Estimated by a model fitted to DFT

crystal & case & functional & result \\
\hline
rock-salt ZrN & N-site As with an adjacent N vacancy & estimated r2SCAN & activation energy for migration 3.97 eV \\
rhombohedral LaAlO3 & Sn atom at an interstitial site in the 0 charge state & ML-estimated r2SCAN & rate-limiting migration barrier 1.02 eV \\